{"compound": "manganese(II) metasilicate", "space_group": "R3̄, rhombohedral", "system": "(0001) facet", "method": "ML-r²SCAN+U", "VBM depth below vacuum [eV]": 4.13}